Wherever a method is named below, the value is a machine-learned estimate of what it would give, not a calculation or measurement. Some random noise has been added.

ML-HSE06 predicts the defect-pair binding energy (all species neutral, positive for attraction) for one Bi atom in place of a host Ga atom directly beside one Si atom in place of a host N atom in GaN to be 2.9 eV.
Note on a pair of adjacent defects in β-Si3N4 comprising an extra H atom between lattice sites and H substituting for N: pair binding energy (energy of the isolated neutral defects minus that of the neutral pair) with ML-HSE06 is about 3.50 eV.
System: the CuPd(110)-on-rock salt-type VN(001) interface carrying 8.0 atoms of F per square nanometre (remark: this method has passed no lab check, and failed one on pairs that react); functional: ML-r2SCAN+rVV10; relaxed separation energy per unit area: 1.1 J/m².
We consider silicon with O at a site normally held by Si sitting right next to interstitial W (remark: all defects neutral), for which the ML-HSE06 defect-defect binding energy is 1.82 eV.
In this work, the defect-pair binding energy (all species neutral, positive for attraction) for the first-neighbour pair formed by Co occupying one Ge site and P at a site normally held by Si in SiGe at the ML-HSE06 level is 2.1 eV.
Q: What is the ML-r2SCAN segregation energy (negative when the best interface site is more stable than a site inside the semiconductor) for one F atom in an interstitial position at the interface that SiGe(110) forms with Ba (remark: an idealized interface)? A: -3.70 eV.
We consider baryte-type BaSO4(100) covered first with 10.4 atoms/nm² of F and then with Ru(0001) (remark: not checked against measurements), for which the ML-r2SCAN relaxed interfacial work of separation is 0.6 J/m2.
In the ML-HSE06 description of bulk 2H-WSe2 with a single Sb atom replacing W sitting right next to interstitial O, the binding energy (cost of moving the two defects far apart, all species neutral) is 0.5 eV.
This section concerns the first-neighbour pair formed by As substituting for Zn and an interstitial F atom in wurtzite ZnO, whose neutral binding energy (referenced to the two isolated neutral defects, positive if pairing is favoured) in ML-HSE06 is 3.1 eV.
For Cr on the In sublattice immediately neighbouring a vacancy left by a missing As atom in In0.5Ga0.5As, with In and Ga in alternate (001) planes (the real alloy is mostly random), the pair binding strength (energy by which the neutral pair lies below its separate neutral constituents) expected from ML-HSE06 is -0.33 eV.
We report the ML-r2SCAN+rVV10 relaxed separation energy per unit area for a film of Cu(111) on rutile-type RuO2(110) with Si at 10.2 atoms per nm² at the interface (remark: this method has passed no lab check, and failed one on pairs that react) as 2.75 J/m².
Estimated interface segregation energy for N on the Si sublattice at the interface between VGe2 and Si(110) (remark: an idealized interface) (ML-r2SCAN): -2.09 eV.
In ML-HSE06, the pair stabilization energy (energy saved by combining two neutral defects into a neutral complex) associated with the nearest-neighbour pair of In occupying one Ce site and C at an interstitial site in CeO2 is about 1.92 eV.
